Estimated by a model fitted to DFT

* zinc-blende InP, interstitial Ni carrying total charge 0: ML-HSE06 activation energy for migration 0.73 eV
* C, Al on the C site paired with a C vacancy in charge state -1, diamond-cubic: ML-predicted r2SCAN diffusion barrier 7.93 eV
* MgO, mobile interstitial Co, q = +2, rock-salt: ML-predicted r2SCAN kinetic barrier to long-range diffusion 0.53 eV
* ZnO (space group P63mc), In_i with charge +3, wurtzite: ML-HSE06 migration energy 1.15 eV
* SiGe, P(i)(0), ordered zinc-blende: surrogate HSE06 migration barrier 0.71 eV
* Al2O3 (space group R-3c), P migration by the interstitial mechanism, corundum, charge +1: ML-estimated r2SCAN migration barrier 1.94 eV
* zinc-blende GaP, 0 state of mobile interstitial Co: surrogate HSE06 migration barrier 0.37 eV
* BeO, Zr_int^+4, wurtzite: estimated HSE06 migration barrier 2.78 eV